crystal; space group; system; functional; surface energy [J/m²]
(-121)-oriented triclinic Sr3Fe2O6 surface; P1, triclinic; -; ML-r2SCAN+rVV10; 1.1
(301)-oriented monoclinic FeCoB2 surface; P2_1/m, monoclinic; -; ML-DFT-r2SCAN; 2.3
(31-3)-oriented monoclinic AuScS2 surface; C2/c, monoclinic; -; ML-r2SCAN+rVV10; 0.6
(001)-oriented monoclinic K4Ge4TaNb3O20 surface; P2_1, monoclinic; -; ML-DFT-r2SCAN; 0.7
(10-11)-oriented rhombohedral Sc2Zr3Hg4Os8 surface; R-3m, rhombohedral; -; ML-DFT-r2SCAN; 1.7
ScCu3Al2; P63/mmc; (10-10) surface; ML-DFT-r2SCAN; 1.6
Ba4CaCSi8B4O28; Fmm2; (111) surface; ML-DFT-r2SCAN; 1.0
(01-12)-oriented rhombohedral UO3 surface; R3c, rhombohedral; -; ML-DFT-r2SCAN; 0.6
(3-1-21)-oriented rhombohedral NaSbS2 surface; R-3, rhombohedral; -; ML-r2SCAN+D4; 0.3
(10-13)-oriented trigonal LiHfS2 surface; P-3m1, trigonal; -; ML-DFT-r2SCAN; 0.6
ZnAg; Pm-3m; (111) surface; ML-DFT-r2SCAN; 1.1
Mn3S4; P-1; (010) surface; ML-DFT-r2SCAN; 0.4
(10-11)-oriented rhombohedral Pd6Ni7 surface; R-3m, rhombohedral; -; ML-DFT-r2SCAN; 1.8
(-311)-oriented triclinic Mg8Cd7SnO4Se12 surface; P1, triclinic; -; ML-DFT-r2SCAN; 0.4
Tb7TlCr8O32F8; P21/m; (012) surface; ML-DFT-r2SCAN; 0.5
Al4Si3; I-43d; (211) surface; ML-DFT-r2SCAN; 0.9
(001)-oriented tetragonal MgNi2Ge2 surface; I4/mmm, tetragonal; -; ML-DFT-r2SCAN; 1.0
(0001)-oriented rhombohedral Mg13AlTe7Se7 surface; R3, rhombohedral; -; ML-DFT-r2SCAN; 0.5
(001)-oriented tetragonal Sc4NbAl3 surface; P4/mmm, tetragonal; -; ML-DFT-PBEsol; 1.6
Hf2TiMo3; Immm; (001) surface; ML-DFT-r2SCAN; 2.3
monoclinic Ba2ZrO3(TeO3); Cm, monoclinic; (010) face; ML-r2SCAN+rVV10; 1.0
Ru4PtGa5; Amm2; (120) surface; ML-DFT-r2SCAN; 1.8
(100)-oriented triclinic (C3AsN3BrCl7)(C3AsN3Cl8)3 surface; P1, triclinic; -; ML-r2SCAN+rVV10; 0.1
(001)-oriented triclinic BaSrCeZrO6 surface; P-1, triclinic; -; ML-DFT-r2SCAN; 1.0